RuBi12O20 in I23 | ML-r2SCAN, without spin-orbit coupling, over all directions | electron effective mass 1.15 m₀
Pt3Nd6Na2K4O18 in P-3m1 | ML-DFT-r2SCAN | electron effective mass 2.55 m₀
NbSbO4 in Cmc21 | ML-DFT-r2SCAN | electron effective mass 1.51 m₀
Np4Sr5O15 in P-3m1 | ML-DFT-r2SCAN | electron effective mass 8.7 m₀
LiNaKBr3 in Cmcm | ML-r2SCAN+rVV10 | electron effective mass 0.38 m₀
BiYO2Br2 in P4mm | ML-r2SCAN+rVV10 | electron effective mass 0.37 m₀
Be7SiN6 in C2/c | ML-DFT-r2SCAN | electron effective mass 0.55 m₀
PtTiBaSe2O3 in C2/m | ML-r2SCAN+rVV10 | electron effective mass 0.72 m₀
In2CaC2 in P-3m1 | ML-DFT-r2SCAN | electron effective mass 0.154 m₀
V2Y2O7 in Cm | ML-r2SCAN+U | electron effective mass 3.8 m₀
YCaRbCl6 in P-31c | ML-r2SCAN+rVV10 | electron effective mass 7.1 m₀
Cr3NaO5 in C2/m | ML-r2SCAN+U | electron effective mass 4.5 m₀